These notes report only estimates from a machine-learned model of what the named methods would give, not calculations or measurements. Some random noise has been added.

For the total cluster binding energy of the dopant-decorated vacancy CSb2V in Ge (remark: all defects neutral), estimated HSE06 yields 3.3 eV.
Note on a complex of Cr at a substitutional site and an interstitial Zr atom in elemental silicon (Si): pair binding energy (neutral defects, energy released on pairing) with estimated HSE06 is about 2.2 eV.
Note on the defect in diamond cubic silicon made by adding one Na atom in an interstitial position to the dopant-decorated vacancy Ge4V (remark: all defects neutral): interstitial trapping energy with estimated HSE06 is about 2.6 eV.
The estimated HSE06 number for the incremental binding energy (separate cluster and interstitial minus the combined complex, all neutral) of a single Li interstitial held at the vacancy-dopant cluster Be2V in α-germanium is 1.9 eV.
